# Approximate values from a learned model for real and hypothetical materials

With ML-HSE06 + spin-orbit coupling, we obtain for GaAs0.5625P0.4375/Si0.15625Ge0.84375 on GaAs(110) (remark: this method failed a lab check) an electron barrier from GaAs0.5625P0.4375 into Si0.15625Ge0.84375 of -0.19 eV.
Calculations on amorphous Sn30In7Se63 with ML-r²SCAN+rVV10 (remark: a learned potential made the glass) yield an E_form of -0.32 eV/atom.
Calculations on K4CdBi2 (R-3m) with ML-r²SCAN+rVV10 yield a predicted band gap of 0.63 eV.
With ML-DFT-r2SCAN, we obtain for CdGa4Sb4S (R3m) an isotopically pure average lattice thermal conductivity at 300 K (r2SCAN, BTE) of 13.0 W/m-K.